Output of a DFT surrogate for possibly hypothetical materials

## junction between Al0.125Ga0.875Sb and GaAs0.0625Sb0.9375, strained to GaSb (001)
ML-HSE06 + SOC results
remark: this method failed a lab check
conduction band discontinuity ΔEc (positive if higher in GaAs0.0625Sb0.9375): -0.17 eV

## junction between Al0.5625Ga0.4375As and Cd0.4375Mg0.5625S0.6875Se0.3125, strained to InP (001)
ML-HSE06 + SOC results
remark: this method failed a lab check
conduction band discontinuity ΔEc (positive if higher in Cd0.4375Mg0.5625S0.6875Se0.3125): -0.34 eV